# Predictions of a model fitted to DFT for possibly hypothetical materials (not first-principles results)

1. silver chromium disulfide (AgCrS2) [I-4c2]: ML-r²SCAN+U shifted to the HSE06 gap long-wavelength index of refraction 2.83